Estimated by a model fitted to DFT

| Formula | Symmetry | System | Functional | Remark | Result |
|---|---|---|---|---|---|
| rutile tin dioxide | No. 136 | In incorporated on the Sn sublattice next to Ti incorporated on the Sn sublattice (In_Sn–Ti_Sn) | ML-HSE06 | shallow levels aren't counted | donor level (+1/0) above E_v 0.45 eV |
| HfO2 | Pca21 | La on Hf's site next to Re on Hf's site | surrogate HSE06 | - | binding energy (positive = bound) for La_Hf^{-1} + Re_Hf^{+1} ⇌ (La_Hf-Re_Hf)^{0} 0.33 eV |